Ge(TeO3)2 [P21/c, #14] by ML-r²SCAN+rVV10 => cohesive energy 4.31 eV atom⁻¹